Wherever a method is named below, the value is a machine-learned estimate of what it would give, not a calculation or measurement. Some random noise has been added.

What does ML-predicted r2SCAN give for the interfacial segregation energy (energy at the preferred interface site, taking the semiconductor interior as zero) of Bi on the Si sublattice sitting between the Sb film and the SiGe(001) surface (remark: an idealized interface)? -1.4 eV.
With ML-predicted r2SCAN, the segregation energy (dopant energy at the best interface site minus that inside the semiconductor) for Ga at a site normally held by Si at an interface site in the W/Si(001) stack (remark: an idealized interface) is -0.99 eV.
Here the segregation energy (final minus initial energy as the dopant leaves the semiconductor interior for the best interface site) for one Li atom in an interstitial position where Mo8P5 meets Si(111) (remark: an idealized interface) is given by ML-predicted r2SCAN as about -1.2 eV.
ML-predicted r2SCAN segregation energy (negative when the best interface site is more stable than a site inside the semiconductor) for amorphous Al0.7Ca0.3O1.35 on SiGe3(001) with one Ga atom in place of a host Si atom at the interface (remark: an idealized interface; a learned potential made the glass): 0.2 eV.
Within ML-predicted r2SCAN, the segregation energy per dopant atom for the amorphous Al0.6Hf0.4O1.7/SiGe(001) interface with Se at a site normally held by Si (remark: an idealized interface; a learned potential made the glass) comes to -1.5 eV.
Entry for one Au atom in an interstitial position at the junction of Y (hcp) and Si(110) (remark: an idealized interface): ML-predicted r2SCAN segregation energy = about -3.82 eV.
Within the ML-predicted r2SCAN approximation, the segregation energy (final minus initial energy as the dopant leaves the semiconductor interior for the best interface site) for Nb at an interstitial site in the interfacial region of Au/Si(111) (remark: an idealized interface) takes the value -1.4 eV.
Next is an interface between Pb (fcc) and SiGe(001) containing interstitial Cr (remark: an idealized interface), where ML-predicted r2SCAN puts the segregation energy (negative when the best interface site is more stable than a site inside the semiconductor) at -0.7 eV.
[ML-predicted r2SCAN] The minimum segregation energy (interface minus semiconductor interior, at the most favourable site) for an interface between Ti3Ir (relaxed from COD 1537950) and Ge(111) containing interstitial Ni (remark: an idealized interface) is about -1.66 eV.
The ML-predicted r2SCAN result for the best-site segregation energy (interface minus semiconductor interior) of Se at a site normally held by Si at an interface site in the TaRh3 (relaxed from COD 1537859)/SiGe(001) stack (remark: an idealized interface) is -0.98 eV.
